In₀.₁₈₇₅Al₀.₁₈₇₅Ga₀.₆₂₅As–Ge heterointerface grown on Ge₀.₉₀₆₂₅Sn₀.₀₉₃₇₅(001) by ML-HSE06 + SOC => estimated band gap Eg of Ge 0.516 eV
GaAs–In₀.₅₆₂₅Al₀.₀₆₂₅Ga₀.₃₇₅P heterointerface grown on GaP(110) by ML-HSE06 + SOC => estimated band gap Eg of In₀.₅₆₂₅Al₀.₀₆₂₅Ga₀.₃₇₅P 1.45 eV